formula & method & remark & ρ [g/cm^3] \\
\hline
a-Sn0.4B0.35Si0.25O0.73N0.73 & ML-r2SCAN+rVV10 & a learned potential made the glass & 4.19 \\